Rough figures, taken from calculations and perturbed at random

With approximate HSE06, we obtain for a pair made of a Mg-for-Hf substitution and the Cu interstitial (Mg_Hf–Cu_i) in baddeleyite-type HfO2 an association energy for (Mg_Hf-Cu_i)^{2+} from Mg_Hf^{0} + Cu_i^{2+} (isolated defects minus complex) of 0.51 eV.